Values estimated by a neural network for materials that may not exist (not simulated directly).

Within ML-r2SCAN, a neutral vacancy on the silicon sublattice in PdTi₇Si₈ (#123) (Si-rich) is found to have a change of net moment of 0.0 μB.

A neutral vacancy on the tellurium sublattice in HgTe (#216) (Te-rich) was studied in ML-r2SCAN+rVV10, where its change of net moment equals 0.0 μB.

A neutral vacancy on the barium sublattice in Ga₄ZnBaO₈ (#44) (Ba-rich) was studied in ML-r2SCAN, where its change of net moment equals 1.9 μB.

A neutral N vacancy in Hf2InN (P63/mmc) (N-rich) was studied in ML-r2SCAN, where its change of net moment equals 0.0 μB.

A neutral vacancy on the silver sublattice in Co₂Ag (#227) (Ag-rich) was studied in ML-r2SCAN, where its change of net moment equals 0.4 μB.

A neutral vacancy on the chlorine sublattice in Os₃La₂O₅Cl₇ (#15) (Cl-rich) was studied in ML-r2SCAN, where its change of net moment equals 0.9 μB.

Within ML-r2SCAN, a neutral vacancy on the oxygen sublattice in RhGdSr₃O₆ (#167) (O-rich) is found to have a change of net moment of 0.0 μB.

Within ML-r2SCAN, a neutral Au vacancy in LaAu2 (I4/mmm) (Au-rich) is found to have a change of net moment of 0.0 μB.

Within ML-r2SCAN, a neutral Co vacancy in Ce3CoC4 (Immm) (Co-rich) is found to have a change of net moment of 0.2 μB.

Within ML-r2SCAN, a neutral O vacancy in CsGeB3O7 (Pna21) (O-rich) is found to have a change of net moment of 0.0 μB.

Within ML-r2SCAN, a neutral W vacancy in Sr2CuWO6 (I4/m) (W-rich) is found to have a change of net moment of 0.9 μB.

Within ML-r2SCAN, a neutral Y vacancy in Y9HfC2N6 (P42/mmc) (Y-rich) is found to have a change of net moment of 0.0 μB.

A neutral vacancy on the aluminum sublattice in Al₂GaP₃ (#9) (Al-rich) was studied in ML-r2SCAN, where its change of net moment equals 2.9 μB.

Within ML-r2SCAN+U, a neutral Pb vacancy in Mg6PbO8 (Fm-3m) (Pb-rich) is found to have a change of net moment of 1.7 μB.

A neutral vacancy on the silver sublattice in Ag₂NbO₆As (#129) (Ag-rich) was studied in ML-r2SCAN, where its change of net moment equals 0.9 μB.

A neutral vacancy on the oxygen sublattice in Gd₂TeO₅ (#85) (O-rich) was studied in ML-r2SCAN, where its change of net moment equals 0.0 μB.

A neutral vacancy on the fluorine sublattice in Zr₂F (#162) (F-rich) was studied in ML-r2SCAN, where its change of net moment equals 0.1 μB.

A neutral vacancy on the oxygen sublattice in Ti₄BaO₉ (#188) (O-rich) was studied in ML-r2SCAN, where its change of net moment equals 0.0 μB.

Within ML-r2SCAN+rVV10, a neutral P vacancy in ZnSnP2 (I-42d) (P-rich) is found to have a change of net moment of 1.0 μB.

A neutral vacancy on the oxygen sublattice in HfInAuO₅ (#4) (O-rich) was studied in ML-r2SCAN+U, where its change of net moment equals 0.0 μB.

Within ML-r2SCAN+U, a neutral vacancy on the oxygen sublattice in Fe₃YSr₂O₈ (#123) (O-rich) is found to have a change of net moment of 0.0 μB.

A neutral Se vacancy in CrNb3Se6 (P6322) (Se-rich) was studied in ML-r2SCAN, where its change of net moment equals 0.0 μB.

A neutral vacancy on the tellurium sublattice in Tl₂Te (#225) (Te-rich) was studied in ML-r2SCAN, where its change of net moment equals 0.0 μB.

A neutral vacancy on the nitrogen sublattice in GaSr₆N (#12) (N-rich) was studied in ML-r2SCAN, where its change of net moment equals 0.0 μB.